Under ambient conditions, MoO0.05S0.95Se has an ML-estimated direct band gap of 1.67 eV.